Calculated results with some random noise added

crystal & space group & system & method & remark & acceptor level (0/1-) above Ev [eV] \\
\hline
4H-SiC & P63mc & Si vacancy adjacent to the H interstitial & approximate HSE06 hybrid DFT & v_Si–H_i can rearrange into a lower defect & 1.43 \\